Ca4N4Sn (#14)
functional: ML-GW (G0W0@r2SCAN)
estimated energy gap: 2.2 eV

a-SiO2-La2O3-HfO2 (molar ratio 80:8.1:11.9)
functional: ML-r2SCAN+rVV10
remark: a learned potential made the glass
Young modulus: 70 GPa

CaHfO7Si2(100) surface (#5), from the bulk band edges
functional: ML-HSE
valence band maximum below the vacuum level: 9.6 eV

In0.5Al0.5P/Si0.40625Ge0.59375 interface, pseudomorphic on GaAs(001)
functional: ML-HSE06 + SOC
remark: this method failed a lab check
VBM of the first layer relative to the second layer: -1.0 eV

rhombohedral YOF(0001)/monoclinic As2Te3(001)
functional: ML-r2SCAN+rVV10
remark: this method failed a lab check
interface separation energy: 0.2 J/m²

Mg2S3Zn (#156)
functional: ML-r²SCAN
hole effective mass mh*: 1.5 m_e

a-P2O5-Al2O3-SiO2 (molar ratio 42:36.6:21.4)
functional: ML-r2SCAN with HSE06's shift
remark: a learned potential made the glass; this method failed a lab check
estimated optical gap E_opt from Tauc extrapolation: 7.2 eV

HfInRh2 (#123)
functional: ML-r²SCAN
E_form: -0.8 eV per atom